These calculated values have been blurred a little, so none is exact

We ran approximate HSE06 on Be at a site normally held by Al directly beside S at a site normally held by N in wurtzite AlN and found that its transition level above valence band (+1/0) is 0.62 eV.
When a complex of one Ge atom in place of a host Si atom and O on the N sublattice at nearest-neighbour separation in beta-Si3N4 is calculated with approximate HSE06 (remark: the host may rearrange around Ge_Si–O_N(-3); some electrons of Ge_Si–O_N(-3) may be the host's own), the thermodynamic charge transition level (-1/-3) from the valence band is 6.25 eV.
We ran approximate HSE06 on the 1NN complex of C at a site normally held by O with a single Zn atom replacing Al in alpha-Al2O3 (remark: C_O–Zn_Al(-3) has rearranged away from the named sites) and found that its binding energy when E_F lies at the conduction band's bottom is -0.54 eV.
When P on C's site next to P on Si's site in 4H-SiC is calculated with approximate HSE06, the binding energy for P_C(+1) + P_Si(+1) + 2 e⁻ → P_C–P_Si(0) is 0.95 eV.